Estimates from a network trained on simulations for possibly hypothetical materials (not calculations)

Calculations on ordered Zr₂As₀.₅P₂.₅ (P4mm) with ML-r²SCAN yield a minimum plasma frequency of 1.62 eV.
Calculations on YAuSi (Imm2) with ML-r²SCAN yield a minimum plasma frequency of 2.97 eV.
With ML-r²SCAN, we obtain for Ta3WRu (Cmcm) a minimum plasma frequency of 3.93 eV.
With ML-r²SCAN, we obtain for Fe₂BiSe₃ (Pm) a minimum plasma frequency of 1.06 eV.
Calculations on NaCu₂Ag (R-3m) with ML-r²SCAN yield a minimum plasma frequency of 5.48 eV.
With ML-r²SCAN, we obtain for Mg₃Ag₂Sb (P4/mmm) a minimum plasma frequency of 5.83 eV.
With ML-r²SCAN, we obtain for PtAuInBi (P2₁/m) a minimum plasma frequency of 4.47 eV.
Calculations on LaPt5Sn2 (Immm) with ML-r²SCAN yield a minimum plasma frequency of 3.12 eV.
With ML-r²SCAN, we obtain for Zr3Sb9Os3Ru (C2/m) a minimum plasma frequency of 1.45 eV.
Calculations on ScVW₁₄ (Cmmm) with ML-r²SCAN yield a minimum plasma frequency of 5.02 eV.
Calculations on PtAg₄Ca (C2/m) with ML-r²SCAN yield a minimum plasma frequency of 5.04 eV.
With ML-r²SCAN, we obtain for Ca₅GaIn₂ (I4/mcm) a minimum plasma frequency of 2.02 eV.
With ML-r²SCAN, we obtain for ScSi₂SnSb (P4/nmm) a minimum plasma frequency of 2.29 eV.
Calculations on YIr3Si2 (Imma) with ML-r²SCAN yield a minimum plasma frequency of 2.28 eV.
Calculations on Ag₂Zn₂Sn (P4/mbm) with ML-r²SCAN yield a minimum plasma frequency of 6.98 eV.
With ML-r2SCAN+rVV10, we obtain for La₁₀Al₃As₇ (C2/m) a minimum plasma frequency of 1.01 eV.
Calculations on ErHf₈Sc₇Ni₈Pt₈ (R3m) with ML-r²SCAN yield a minimum plasma frequency of 2.36 eV.
Calculations on Ca₂IrC (P4/mmm) with ML-r²SCAN yield a minimum plasma frequency of 2.58 eV.
With ML-r²SCAN, we obtain for Pd₃Pt₄Si (I4/mmm) a minimum plasma frequency of 3.42 eV.
Calculations on Mo₂C₃ (P3₁) with ML-r²SCAN yield a minimum plasma frequency of 2.03 eV.
With ML-r²SCAN, we obtain for SrYZn₈Ag₄ (I4/mmm) a minimum plasma frequency of 4.12 eV.
With ML-r²SCAN, we obtain for HfTiMnRh (P4mm) a minimum plasma frequency of 2.30 eV.
With ML-r²SCAN, we obtain for Y3In2Zn (P4/mmm) a minimum plasma frequency of 2.80 eV.
With ML-r²SCAN, we obtain for Mg₂Pd₃Sn (P4/m) a minimum plasma frequency of 5.62 eV.
With ML-r²SCAN, we obtain for Mg₅Sc₈Al₁₀P₁₂Pt₁₅ (C2) a minimum plasma frequency of 1.20 eV.
Calculations on Y₃RhAs (Cmcm) with ML-r²SCAN yield a minimum plasma frequency of 1.34 eV.
Calculations on Rh₂RuGa (Pmma) with ML-r²SCAN yield a minimum plasma frequency of 3.68 eV.
With ML-r²SCAN, we obtain for Cu₉Au₂Ge (P4/mmm) a minimum plasma frequency of 6.51 eV.
Calculations on ThV₃Zn₂₄Ge₈N₁₂ (Fdd2) with ML-r²SCAN yield a minimum plasma frequency of 0.54 eV.
Calculations on CaTi₅Sn₂ (P-4m2) with ML-r²SCAN yield a minimum plasma frequency of 1.48 eV.
Calculations on Ba₇MgAg₄Ge₄Rh (Cmce) with ML-r²SCAN yield a minimum plasma frequency of 0.87 eV.
With ML-r²SCAN, we obtain for YSc₃C₂S₂ (P-1) a minimum plasma frequency of 0.50 eV.